Surrogate-model predictions

## α-Al$_{2}$O$_{3}$ (R$\bar{3}$c, No. 167), Be–vacancy complex (Be$_{i}$–V$_{Al}$)
ML-HSE06 hybrid DFT results
remark: shallow levels aren't counted
charge-state transition level (1-/3-) referenced to the VBM: 7.65 eV

## rhombohedral AlLaO$_{3}$ (R$\bar{3}$c, No. 167), Sb–N complex (SbAl–NO)
ML-HSE06 hybrid DFT results
remark: shallow levels aren't counted
charge-state transition level (1+/1-) referenced to the VBM: 4.18 eV

## quartz-type GeO$_{2}$, F–Cu complex (F$_{i}$–Cu$_{i}$)
surrogate HSE06 hybrid DFT results
remark: shallow levels aren't counted
charge-state transition level (1+/0) referenced to the VBM: 1.99 eV

## cubic O$_{3}$Y$_{2}$ (Ia$\bar{3}$, No. 206), Zn–Be complex (ZnY–BeY)
surrogate HSE06 hybrid DFT results
remark: shallow levels aren't counted
charge-state transition level (1-/2-) referenced to the VBM: 1.69 eV

## monoclinic HfO$_{2}$, Fe–Nb complex (Fe$_{i}$–Nb$_{Hf}$)
estimated HSE06 hybrid DFT results
remark: shallow levels aren't counted
charge-state transition level (2+/1+) referenced to the VBM: 3.19 eV

## beta-N$_{4}$Si$_{3}$, vacancy–B complex (VSi–BSi)
surrogate HSE06 hybrid DFT results
remark: shallow levels aren't counted
charge-state transition level (1+/0) referenced to the VBM: 0.4 eV

## low quartz (O$_{2}$Si), Na–O complex (Na$_{i}$–O$_{Si}$)
ML-HSE06 hybrid DFT results
remark: shallow levels aren't counted
charge-state transition level (0/1-) referenced to the VBM: 3.97 eV

## MgO (Fm-3m), Cd on Mg's site next to Li on Mg's site
ML-predicted HSE06 hybrid DFT results
remark: shallow levels aren't counted
charge-state transition level (0/1-) referenced to the VBM: 1.44 eV

## m-O$_{2}$Zr, Cu–N complex (Cu$_{i}$–N$_{O}$)
surrogate HSE06 hybrid DFT results
remark: shallow levels aren't counted
charge-state transition level (4+/1+) referenced to the VBM: 1.37 eV

## 2H-Se$_{2}$W, vanadium interstitial defect adjacent to a Cl-on-Se substitution
ML-HSE06 hybrid DFT results
remark: shallow levels aren't counted
charge-state transition level (3+/2+) referenced to the VBM: 0.28 eV

## 4H-SiC (P63mc), Ge on C's site next to Pt on Si's site
surrogate HSE06 hybrid DFT results
remark: shallow levels aren't counted
charge-state transition level (2+/1+) referenced to the VBM: 0.31 eV

## diamond cubic Si, Cr–Te complex (Cr$_{i}$–Te$_{Si}$)
ML-estimated HSE06 hybrid DFT results
remark: shallow levels aren't counted
charge-state transition level (2+/1+) referenced to the VBM: 0.47 eV

## GaInO$_{4}$Zn (P2/m, No. 10), H–K complex (H$_{i}$–K$_{Ga}$), ordered alloy phase
ML-HSE06 hybrid DFT results
remark: shallow levels aren't counted
charge-state transition level (1+/0) referenced to the VBM: 0.77 eV

## β-Ga2O3 (C2/m), K on Ga's site next to interstitial O
surrogate HSE06 hybrid DFT results
remark: shallow levels aren't counted
charge-state transition level (0/1-) referenced to the VBM: 1.52 eV

## zinc-blende GaP (F$\bar{4}$3m, No. 216), F–C complex (F$_{i}$–C$_{i}$)
ML-predicted HSE06 hybrid DFT results
remark: shallow levels aren't counted
charge-state transition level (1-/2-) referenced to the VBM: 2.13 eV

## h-BN, Na–F complex (Na$_{i}$–F$_{N}$)
ML-HSE06 hybrid DFT results
remark: shallow levels aren't counted
charge-state transition level (3+/2+) referenced to the VBM: 1.33 eV

## wurtzite OZn, Ti–Sr complex (TiZn–SrZn)
ML-estimated HSE06 hybrid DFT results
remark: shallow levels aren't counted
charge-state transition level (2+/1+) referenced to the VBM: 2.37 eV

## zircon (O$_{4}$SiZr), Ti–Ag complex (TiZr–AgZr)
surrogate HSE06 hybrid DFT results
remark: shallow levels aren't counted
charge-state transition level (0/1-) referenced to the VBM: 0.7 eV

## HfZrO4 (Pc), K on Hf's site next to interstitial O, an ordered alloy
estimated HSE06 hybrid DFT results
remark: shallow levels aren't counted
charge-state transition level (1+/0) referenced to the VBM: 1.16 eV

## bixbyite In$_{2}$O$_{3}$ (Ia$\bar{3}$, No. 206), C–Be complex (CO–BeIn)
ML-estimated HSE06 hybrid DFT results
remark: shallow levels aren't counted
charge-state transition level (5+/3+) referenced to the VBM: 1.94 eV

## wurtzite AlN, P–Nb complex (PAl–NbAl)
ML-HSE06 hybrid DFT results
remark: shallow levels aren't counted
charge-state transition level (1+/0) referenced to the VBM: 3.84 eV

## zinc-blende AsGa, Ni–Ga complex (NiGa–GaAs)
surrogate HSE06 hybrid DFT results
remark: shallow levels aren't counted
charge-state transition level (1+/0) referenced to the VBM: 0.19 eV

## hafnon (HfO$_{4}$Si), Y–K complex (YSi–KHf)
ML-estimated HSE06 hybrid DFT results
remark: shallow levels aren't counted
charge-state transition level (0/1-) referenced to the VBM: 1.03 eV